intermetallic SrYGaIn2 (Imm2) / ML-r²SCAN / ε_2 at 633 nm 19.4
Hf6Zr3Ti3In2Ga (R-3m) / ML-r²SCAN / ε_2 at 633 nm 22.4
intermetallic Er3Ru2Ga3 (Cmcm) / ML-r²SCAN / ε_2 at 633 nm 18.7
Sc3Be3Cu2Sn6Ru2Rh2 (R3) / ML-r²SCAN / ε_2 at 633 nm 18.1
intermetallic Ti6AuAl (Pbam) / ML-r²SCAN / ε_2 at 633 nm 22.7
La6C5Al (Cmmm) / ML-r²SCAN / ε_2 at 633 nm 11.9
intermetallic La4NiCu3 (Pm) / ML-r²SCAN / ε_2 at 633 nm 17.3
B2Mo8Ir (Pmn2_1) / ML-r²SCAN / ε_2 at 633 nm 34.6
Pd5GeSn (P4/mmm) / ML-r²SCAN / ε_2 at 633 nm 23.5
intermetallic Sc3Bi (Cmcm) / ML-r²SCAN / ε_2 at 633 nm 15.1
intermetallic Ti2FeMg2 (I4_1/amd) / ML-r²SCAN / ε_2 at 633 nm 25.3
intermetallic YTiIr2Mg (C2/m) / ML-r²SCAN / ε_2 at 633 nm 20.7
Pa3TiH4I4Cl4 (Ima2) / ML-r²SCAN+rVV10 / ε_2 at 633 nm 0.9
Sr6Mg13Ni2Sn12Pd3 (F-43m) / ML-r²SCAN / ε_2 at 633 nm 10.8
intermetallic ScZr3Ga8 (R3m) / ML-r²SCAN / ε_2 at 633 nm 29.3
La2Zn4SnSb3 (lanthanum zinc tin antimonide) (P-4m2) / ML-r²SCAN / ε_2 at 633 nm 23.5
La2Rh4GeP3 (P4mm) / ML-r²SCAN / ε_2 at 633 nm 14.6
La2Ni3RhAs4 (P-4m2) / ML-r²SCAN / ε_2 at 633 nm 16.9
Nd2Ga3Si2 (neodymium gallium silicide) (C2/m) / ML-r²SCAN / ε_2 at 633 nm 29.1
intermetallic YBi11Rh (C2/m) / ML-r²SCAN / ε_2 at 633 nm 30.9
Zr2CuGe4 (zirconium copper germanide) (Cmcm) / ML-r²SCAN / ε_2 at 633 nm 26.6
intermetallic Mg3AgAu6 (I-4m2) / ML-r²SCAN / ε_2 at 633 nm 10.2
Nd15Sm4EuNi3C4Se12 (C2/m) / ML-r²SCAN / ε_2 at 633 nm 7.4
intermetallic Ca6ZnGa21Pd2 (Pmmm) / ML-r²SCAN / ε_2 at 633 nm 28.8